Estimates, from a fitted model

For each compound: ML-estimated band gap [electronvolts]; ML-estimated formation enthalpy [eV/atom]
K3AlMo3O12 is 3.82, -2.3
RbBaPS4 [No. 62] is 3.92, -1.4
KSbTe2Se6 is 1.35, -0.31
Ba2P2NO9 is 4.60, -2.5
H14C21Cl16O20 is 3.81, -0.43
Ca4V2(Se2O7)3 is 3.07, -1.9
Rb(SbO2)2 is 3.11, -1.7
Cs3Ta2Ag3S8 is 2.73, -1.1
HfTl2Mn0.9Be0.1Se4 is 1.29, -0.9
Co0.96Mn0.04O is 2.90, -1.3
NaIn(BrO3)4 is 4.82, -0.40
Cs2AgInI6 is 1.68, -1.1
Cs3PdCl5 is 2.20, -1.8
KB3 is 2.09, -0.11
Ba2GaVO6 is 2.93, -2.8
Hf0.01Zr0.99GeO4 is 5.57, -2.9
Cs2AgBiBr5.7I0.3 is 2.19, -1.2
Cs2TiCl5.9Br0.1 is 2.43, -2.1
Li3In10As14Ga3 is 0.81, -0.37
Tl2Ga4NiGeSe10 is 1.75, -0.57
MnSiB6 [No. 64] is 1.46, -0.21
Ti0.98N0.02O2 is 3.18, -3.2
YLi3P2Se8 is 2.06, -1.0
RbBiZr4S4N4 is 1.60, -1.5
Sr2YTbTe5 is 1.41, -1.8
Zr1.86Cu0.3Ag0.7S4 is 1.32, -1.4
Rb2Si2Hg3S8 is 2.85, -0.8
K2Hg3Sn2Te8 is 1.02, -0.43
Cs2KGdS3 is 3.35, -1.7
RbYb2DyZnO6 is 3.84, -3.2
La15BiO24 is 4.50, -3.6
Ca0.15Sr0.85O3H4 is 6.14, -1.7